AgHg2AlTe4 (I-42m), (112) surface, from the bulk band edges; ML-r2SCAN; ionization energy 5.28 eV